Calculated results with some random noise added

| Formula | Symmetry | Case | Functional | Remark | Result |
|---|---|---|---|---|---|
| zinc-blende GaP | - | nearest-neighbor pair of a vacant P site and Zn replacing a Ga atom | approximate HSE06 | v_P can rearrange into a lower defect | energy lowering upon pairing, Zn_Ga(-1) + v_P(-1) → Zn_Ga–v_P(-2) -0.06 eV |
| monoclinic ZrO2 | - | nearest-neighbor pair of Ti substituting for Zr and a Si_Zr substitution | approximate HSE06 | - | equilibrium binding energy at mid-gap -0.01 eV |
| C | Fd-3m | interstitial C beside Al replacing a C atom | approximate HSE06 | the host may rearrange around Al_C–C_i(-3) | binding energy evaluated at the conduction band's bottom 2.07 eV |
| wurtzite GaN | - | manganese on the gallium site beside substitutional carbon on the nitrogen sublattice | approximate HSE06 | - | binding energy (positive if they attract) (C_N(0) + Mn_Ga(+1) → C_N–Mn_Ga(+1)) 2.32 eV |
| 4H-SiC | - | Sc on Si's site next to interstitial O | approximate HSE06 | - | complex binding energy with E_F at mid-gap 1.37 eV |
| silicon | - | one O atom in an interstitial position adjacent to In occupying one Si site | approximate HSE06 | - | binding energy for In_Si(0) + O_i(0) + h⁺ → In_Si–O_i(+1) -0.33 eV |
| zinc-blende BAs | - | As occupying one B site immediately neighbouring an extra H atom between lattice sites | approximate HSE06 | - | binding energy at E_F = mid-gap 1.49 eV |
| beta-Si3N4 | P63/m | complex of Si at a N site and substitutional Ti on the Si sublattice | approximate HSE06 | some electrons of Si_N–Ti_Si(-4) may be the host's own; Si_N–Ti_Si(-4) may not be converged | binding energy (positive if they attract) (Fermi level at the conduction band's bottom) -0.27 eV |